These calculated values have been blurred a little, so none is exact.

Density functional theory with approximate r2SCAN meta-GGA puts the free energy of grain boundary segregation for platinum containing dissolved carbon at 700 kelvin at about -0.5 eV.
The short answer is that the approximate r2SCAN meta-GGA free energy of grain boundary segregation for titanium containing dissolved technetium at 850 kelvin is -0.78 eV.
Using approximate r2SCAN meta-GGA, we find that the free energy of grain boundary segregation for titanium containing dissolved molybdenum at 550 kelvin is -0.41 eV.
The value we adopt for the approximate r2SCAN meta-GGA free energy of grain boundary segregation of Br in Ti at 750 K is about -0.59 eV.
Approximate r2SCAN meta-GGA puts the free energy of grain boundary segregation for molybdenum containing dissolved indium at 750 kelvin at -1.11 eV.
Our approximate r2SCAN meta-GGA estimate of the free energy of grain boundary segregation for Y in Al at 600 K is -1.00 eV.
Going by approximate r2SCAN meta-GGA, the free energy of grain boundary segregation for silver containing dissolved gallium at 900 kelvin should be about -0.27 eV.
If you need the free energy of grain boundary segregation for platinum containing dissolved copper at 500 kelvin, approximate r2SCAN meta-GGA gives 0.15 eV.
Density functional theory with approximate r2SCAN meta-GGA puts the free energy of grain boundary segregation for aluminum containing dissolved yttrium at 600 kelvin at -0.8 eV.
The approximate r2SCAN meta-GGA result for the free energy of grain boundary segregation of ruthenium containing dissolved iodine at 450 kelvin is -1.48 eV.
With the approximate r2SCAN meta-GGA functional, the free energy of grain boundary segregation for cobalt containing dissolved platinum at 900 kelvin works out to -0.7 eV.
The short answer is that the approximate r2SCAN meta-GGA free energy of grain boundary segregation for nickel containing dissolved manganese at 750 kelvin is about -0.4 eV.
Note on aluminum containing dissolved manganese at 900 kelvin: free energy of grain boundary segregation with approximate r2SCAN meta-GGA is about -0.29 eV.
This section concerns rhodium containing dissolved palladium at 450 kelvin, whose free energy of grain boundary segregation in approximate r2SCAN meta-GGA is about -0.2 eV.
With exchange and correlation described by approximate r2SCAN meta-GGA, the free energy of grain boundary segregation for Tl in Cu at 650 K is about -0.69 eV.
